# A fitted model's guesses for materials that may not exist (not first-principles results)

ML-DFT (r2SCAN) run on amorphous Hf44La30Al13Si13 oxide (remark: a learned potential made the glass) finished: static dielectric constant = 17.3
ML-DFT (r2SCAN) run on amorphous 49.2Y2O3·41.3ZrO2·9.5Na2O (remark: a learned potential made the glass) finished: static dielectric constant = 18.8